According to ML-r2SCAN+U+rVV10, Cr2 O8 Se1 [P3̄] has a widest phononic band gap of 266 cm^-1.
According to ML-r²SCAN, La2TiRh3As4 [P-4m2] has a SOC-corrected cohesive energy of 5.0 eV atom⁻¹.